Estimates for ideal, clean interfaces

* P6$_3$/mmc Ti(0001) on a Fm$\bar{3}$m CdF$_2$(111) substrate: ML-predicted r2SCAN+rVV10 (remark: this method failed a lab check: work of separation) work of interfacial separation 3.02 J/m2
* P$\bar{3}$m1 Ba$_5$Nb$_4$O$_{15}$(0001) on a Fm$\bar{3}$m PbF$_2$(111) substrate: ML-predicted r2SCAN+rVV10 work of interfacial separation 0.44 J/m2
* P6$_3$/mmc Sr(10$\bar{1}$0) on a P6$_2$22 TaGe$_2$(10$\bar{1}$1) substrate: ML-predicted r2SCAN+rVV10 work of interfacial separation 2.18 J/m2
* I4/mmm TaNi$_2$(110) on a P6$_3$/mmc Ti$_3$AlC$_2$(0001) substrate: ML-predicted r2SCAN+rVV10 work of interfacial separation 4.6 J/m2
* Fm$\bar{3}$m ScS(100) on a Pm$\bar{3}$m RuAl(110) substrate: ML-predicted r2SCAN+rVV10 work of interfacial separation 2.37 J/m2
* P2$_1$/c SrBiO$_3$(10$\bar{1}$) on a R$\bar{3}$m B$_6$As(10$\bar{1}$1) substrate: ML-predicted r2SCAN+rVV10 work of interfacial separation 3.7 J/m2
* Li(110) on SnO2(100) (rutile structure): ML-predicted r2SCAN+rVV10 (remark: this method failed a lab check: a work of adhesion's change between two substrates) work of separation (WoS) 2.99 J/m2
* R$\bar{3}$m Ba$_3$V$_2$O$_8$(0001) on a Pbcn CaNb$_2$O$_6$(100) substrate: ML-predicted r2SCAN+rVV10 work of interfacial separation 1.42 J/m2
* P6/mmm FeSn(10$\bar{1}$0) on a R$\bar{3}$ CaSnF$_6$(01$\bar{1}$2) substrate: ML-predicted r2SCAN+rVV10 (remark: this method failed a lab check: work of separation) work of interfacial separation 0.61 J/m2
* Fm$\bar{3}$m Pt(111) on a Fm$\bar{3}$m Xe(111) substrate: ML-predicted r2SCAN+rVV10 (remark: this method failed a lab check: work of separation) work of interfacial separation 0.34 J/m2
* P4/mmm FePt(001) on a P6/mmm AlB$_2$(10$\bar{1}$1) substrate: ML-predicted r2SCAN+rVV10 work of interfacial separation 5 J/m2
* P6$_2$22 NbGe$_2$(10$\bar{1}$0) on a P2$_1$/m ZrTe$_3$(10$\bar{1}$) substrate: ML-predicted r2SCAN+rVV10 work of interfacial separation 1.56 J/m2